NiRh4Si6 (I-42m) | ML-r2SCAN | heat of formation -0.60 eV atom⁻¹
La3Pt3Ag4 (I-43d) | ML-r2SCAN+rVV10 | plasma frequency 2.55 eV
Ca4TeO3 (103) surface (I-42m) | ML-r2SCAN+rVV10 | specific surface energy 0.82 J/m2
La8NiAu2 (010) surface (C2/m) | ML-r2SCAN | work function 2.81 eV
Zn32S31 (P-43m), interstitial S (S_i) diffusion, path: the easiest | ML-HSE06 on a learned potential's paths | diffusion barrier 0.66 eV
Y2Nb10Te20Au3 (P4mm) | ML-r2SCAN+rVV10 | estimated band gap 0.00 eV
InAs0.0625P0.9375/In0.4375Al0.5625As0.625P0.375 interface, (001) orientation, at the in-plane lattice constant of InP | ML-HSE06 + spin-orbit coupling (remark: this method failed a lab check) | CBO (In0.4375Al0.5625As0.625P0.375 − InAs0.0625P0.9375) 0.50 eV
a-Ag27As12Te31Si30 | ML-r2SCAN (remark: a learned potential made the glass) | total dielectric constant (electronic + ionic) 21.2